About these data: all values are estimated by a machine-learned model of the named method and are neither calculated nor measured. Some random noise has been added.

Applied to CuAu(101) in contact with Si-ended X1 oxyorthosilicate-type La2SiO5(010) across an interface containing Cr at a dose of 8.1e14 cm^-2 (remark: not checked against measurements), ML-estimated r2SCAN gives the work of separation (relaxed, with the impurity staying on whichever surface gives the lower energy) as about 1.2 J/m².
The bulk-to-interface transfer energy (dopant energy at the best interface site minus that in the semiconductor) obtained with ML-estimated r2SCAN for the Ni_i defect located at the Si(110)/FeCo2Si boundary (remark: an idealized interface) is -2.36 eV.
For a system consisting of S on the O sublattice as a nearest neighbour of an interstitial Co atom in ZnO, the ML-estimated HSE06 binding energy (energy released when two neutral defects form a neutral pair) is about 0.26 eV.
In this work, the neutral-pair binding energy for a complex of an adsorbed O atom and S on the Se sublattice at nearest-neighbour separation in monolayer WSe2 at the ML-estimated HSE06 level is 0.3 eV.
If ML-estimated r2SCAN is used for an extra Zr atom between lattice sites at the junction of Er5Si3 and SiGe(001) (remark: an idealized interface), the resulting energy of segregation (dopant at the optimal interface site minus dopant in the semiconductor) is about -2.6 eV.
The ML-estimated HSE06 pair stabilization energy (energy saved by combining two neutral defects into a neutral complex) for the nearest-neighbour pair of Te at a site normally held by S and P substituting for Mo in MoS2 (P63/mmc) is 0.73 eV.
The ML-estimated HSE06 neutral-state binding energy for a single Pt interstitial and Sr on the Ca sublattice in adjacent positions in the fluorite CaF2 lattice is 1.19 eV.
The ML-estimated HSE06 number for the trap binding energy (last interstitial only, all species neutral, positive if trapped) of a single C2V defect in germanium with interstitial Mn attached is 4.4 eV.
Result for a substitutional Y atom next to Nb on a host lattice site in Si (remark: all defects neutral), ML-estimated HSE06 level, pairwise binding energy: 3.7 eV.
